1. SnNb2O5 (Pc): ML-r²SCAN+rVV10 modulus of rigidity 47.3 GPa
2. Rb7FeSi8 (Pa-3): ML-r2SCAN meta-GGA modulus of rigidity 9.1 GPa